# ML estimates for possibly hypothetical materials (not calculations)

MgHPO3·6H2O [R3] by ML-r2SCAN+rVV10 -> electron effective mass m* 0.57 m₀
1L-MoSi2N4/Al (110) by ML-r2SCAN+rVV10 with HSE06 band edges (remark: this method failed a lab check) -> n-type barrier height 0.23 eV
Ba3NaZnCuF15 [C2/c], V_{Zn} (q = 0), in the zinc-rich limit by ML-r²SCAN -> defect formation enthalpy ΔHf 8.39 eV
MgIn3 [Pm-3m] by ML-r²SCAN -> electron-phonon resistivity at 300 K 8.4 μΩ-cm
a-GeO2-Ta2O5-Y2O3 (17 mol% Ta2O5 and 8.8 mol% Y2O3, balance GeO2) by ML-r²SCAN (remark: a learned potential made the glass) -> predicted bandgap with tail states 3.84 eV
Ni4Ga3Si [Im-3m], (110) facet by ML-RPBE -> *CO adsorption energy ΔE from RPBE -0.85 eV
Ca2ZrVAs4Au4 [Imm2] by ML-r²SCAN -> compression modulus 85 GPa
Mo3Ga (110) on SiSe2 (110) by ML-r2SCAN+rVV10 with HSE06 band edges (remark: this method failed a lab check) -> n-type barrier height 0.83 eV
a-Zr0.64Al0.29B0.07O1.03N0.53 by ML-r2SCAN with HSE06's shift (remark: a learned potential made the glass; this method failed a lab check) -> predicted optical band gap Eg from the Tauc plot 3.55 eV
a-Zr0.38Hf0.31Ba0.31O0.12N1.05 by ML-r2SCAN+rVV10 (remark: a learned potential made the glass) -> density 6.62 g/cm3
R-3m Ba3As2O8(01-12) on I4/mmm KrF2(112), fit 2 by ML-r2SCAN+rVV10 with HSE06 band edges -> valence band step from KrF2 to Ba3As2O8 1.66 eV
SmRhC4 [Pbam], C_Rh + Rh_C antisite pair, charge: 0 by ML-r²SCAN -> close anti-site pair energy 3.77 eV
Cr(O2)F2 [P-1] by ML-r2SCAN+rVV10 -> mh* 16.1 m₀
C10H15Br2Cl3O [Imm2] by ML-r2SCAN+rVV10 -> predicted band gap Eg 4.01 eV
Fm-3m Pd(110) on I-42m Ag2ZnSnS4(001) by ML-r2SCAN+rVV10 with HSE06 band edges (remark: this method failed a lab check) -> n-type barrier height 0.34 eV
Cd0.9375Zn0.0625Se–In0.5625Al0.3125Ga0.125As0.875Sb0.125 heterointerface on a (001) GaSb substrate by ML-HSE06 + SOC (remark: this method failed a lab check) -> conduction band step from Zn0.0625Cd0.9375Se to In0.5625Al0.3125Ga0.125As0.875Sb0.125 0.12 eV